These calculated values have been blurred a little, so none is exact.

Approximate HSE06 | a P atom occupying a Te lattice site complexed with an Ag atom occupying a Cd lattice site in zinc-blende CdTe (remark: the host may rearrange around Ag_Cd–P_Te(0); the host may rearrange around P_Te(+1)) | binding energy (positive if they attract) (Ag_Cd(-1) + P_Te(+1) → Ag_Cd–P_Te(0)) | 0.57 eV
The approximate r2SCAN data give the upper bound on the migration barrier (within the (-1 0 2) plane) for K$_\text{i}$ migration in ZrO$_{2}$ (P2$_{1}$/c, #14, monoclinic, singly positive) as about 2.58 eV.
Evaluating the transition level above valence band (+1/0) for a N atom occupying a C lattice site complexed with an As atom occupying a Si lattice site in 4H-SiC (P6$_{3}$mc, #186) with approximate r2SCAN gives about 1.72 eV.
In this work, the hole barrier from the lower sheet into the upper for ZrSe2 on Mo0.5W0.5Te2 (remark: unreliable, as it has next to no gap; this method failed a lab check: barrier for holes) at the approximate r²SCAN+rVV10 with HSE06 band edges level is 0.76 eV.
For reference, the approximate r2SCAN energy relative to the main interface site (in place of P, in the third atomic layer of In0.5Ga0.5P) for O_P at the In$_{0.5}$Al$_{0.5}$P/In$_{0.5}$Ga$_{0.5}$P(001) interface (incorporated dose: 1.55x10^14 at/cm2) is 0.9 eV.
Method: approximate r2SCAN; property: activation energy of diffusion; structure: vacancy-mediated Ru diffusion on the Rh sublattice in Rh (Fm$\bar{3}$m, #225, fcc); value: 4.05 eV.
In approximate HSE06, the metastable transition level below conduction band (+1/0) associated with a vacancy on the As sublattice complexed with a Sn atom occupying an In lattice site in CuAu-type In$_{0.5}$Ga$_{0.5}$As (chemically ordered alloy) is about 0.05 eV.
[approximate r2SCAN] The top of the highest hop in which the guest moves for vacancy-mediated O diffusion on the Si sublattice in SiC (F$\bar{4}$3m, #216, 3C, net charge 0, unpaired electrons: 2) (remark: The search reached its limit of time before it had tried every likely hop, so a lower path is likelier than usual; In r2SCAN the search met a form with two or more host atoms on other elements' sites, 4.7 eV under the path's top; The r2SCAN search in 128 sites also met a path whose top is at only about 6.1 eV; If the spin changes on the way, to 0 unpaired electrons, the barrier in r2SCAN could be as low as 4.90 eV, or lower if opposite spins part; If the spin changes on the way, to 0 unpaired electrons, the barrier in HSE06 could be as low as 5.23 eV, or lower if opposite spins part; In r2SCAN, in the smaller cell, this record's own spin lies at only 5.03 eV at the highest saddle of the path with 0 unpaired electrons) is 6.90 eV.
As for Mg substituting for Ga or In at the In$_{0.5}$Ga$_{0.5}$P/GaAs(001) interface (incorporated dose: 0.78x10^14 at/cm2), the segregation energy (from the interior of GaAs) with approximate r2SCAN comes out at -0.16 eV.
For the In(101)–1L-HfSe$_{2}$ interface (remark: this method failed a lab check: a barrier's change between two contacts, against spectra), the electron barrier at the approximate r²SCAN+rVV10 with HSE06 band edges level of theory is 0.06 eV.
When MoIr on a GaN(10$\bar{1}$0) substrate (remark: this method failed its lab check) is treated with approximate r²SCAN with HSE06 band edges, the hole barrier is 1.35 eV.
Property: partition energy (inside Ge less inside Si); system: substitutional Al on Ge or Si sites at the Ge/Si(001) interface (incorporated dose: 1.69x10^14 at/cm2); approximate r2SCAN value: -0.69 eV.
For Al with S in solid solution (600 K), the free energy of segregation to grain boundaries at the approximate r2SCAN level of theory is about -0.94 eV.
[approximate HSE06] The binding energy (positive if they attract) (between neutral defects) for a vacancy on the O sublattice complexed with a C atom occupying an O lattice site in ordered Hf$_{0.5}$Zr$_{0.5}$O$_{2}$ (Pc, #7, chemically ordered alloy) is about 3.07 eV.
The entry for PtTeSe on SiH records the approximate r²SCAN+rVV10 with HSE06 band edges electron barrier from the lower sheet into the upper as about -1.92 eV.
We report the approximate r2SCAN binding energy (positive if they attract) (C_O(-1) + Li_i(+1) → C_O–Li_i(0)) for a Li interstitial complexed with a C atom occupying an O lattice site in baddeleyite-type HfO$_{2}$ as about 1.0 eV.
For reference, the approximate r²SCAN+rVV10 with HSE06 band edges electron barrier from the lower sheet into the upper for a PbO/Sb$_{2}$Te$_{2}$Se heterobilayer is about 2.8 eV.
Q: What is the approximate HSE06 metastable transition level below conduction band (0/-1) for interstitial O complexed with a Sn atom occupying a Ga lattice site in monoclinic Ga$_{2}$O$_{3}$? A: about 1.61 eV.
